crystal & symmetry & functional & remark & estimated V(∂Eg^dir/∂V) [eV] \\
\hline
LiCdAlP2 & #24 & ML-DFT (r2SCAN) & - & 1.27 \\
Ba4Sr8Zn9Sb6O36 & #1 & ML-DFT (r2SCAN) & - & -5.58 \\
CsLiSO4 & Pnma & ML-DFT (r2SCAN) & - & -5.62 \\
CoZrTeO6 & #163 & ML-r2SCAN+U & - & 0.12 \\
CsMgCl3 & P63/mmc & ML-r2SCAN+rVV10 & - & -4.11 \\
FrCuF3 & #221 & ML-r2SCAN+U & - & 2.60 \\
Rh3S3Br4Cl8F3 & Pmm2 & ML-DFT (r2SCAN) & - & 0.37 \\
C5H5GeIN3O & #15 & ML-r2SCAN+rVV10 & - & 1.02 \\
PIrI6 & #12 & ML-r2SCAN+rVV10 & - & 0.56 \\
Ag3Fe2(PO4)3 & C2/c & ML-DFT (r2SCAN) & - & -0.63 \\
K10H12Nd2O14 & #2 & ML-r2SCAN+rVV10 & 4f levels left out & -4.46 \\
Ni2SiO5 & #2 & ML-r2SCAN+U & - & -1.32 \\
Ba2SnSbAs & #11 & ML-r2SCAN+rVV10 & - & -0.97 \\
InGaTeSe4 & #9 & ML-DFT (r2SCAN) & - & 0.34 \\
BaMg2Si2Te2F22 & R3m & ML-r2SCAN+rVV10 & - & -0.73 \\